Surrogate-model predictions

formula  functional  remark  ideal work of separation [J m⁻²]
Nb4O5(101) [P42/nmc] on KAgO(110) [I4/mmm]  ML-estimated r2SCAN+rVV10  this method failed a lab check: work of separation  1.53
HfSi(210) [Pnma] on Zn2PN3(100) [Cmc21]  ML-estimated r2SCAN+rVV10  this method failed a lab check: work of separation  2
I4/m Nb4N5(100) on P63mc BeO(11-20)  ML-estimated r2SCAN+rVV10  this method failed a lab check: work of separation  1.22
ZrN(110)–La(111) interface  ML-estimated r2SCAN+rVV10  this method has passed no lab check, and failed one on pairs that react  2.94
ZrTe(10-11) [P-6m2] on SmRh(110) [Pm-3m]  ML-estimated r2SCAN+rVV10  -  2.45
NbSi2(0001) [P6222] on K3As(0001) [P63/mmc]  ML-estimated r2SCAN+rVV10  this method failed a lab check: work of separation  0.72
P63/mmc WS2(0001) on Pn-3m SiC2N4(111)  ML-estimated r2SCAN+rVV10  -  0.28
P63/mmc Mo2GaC(0001) on Pnma GdAlO3(110)  ML-estimated r2SCAN+rVV10  this method failed a lab check: work of separation  2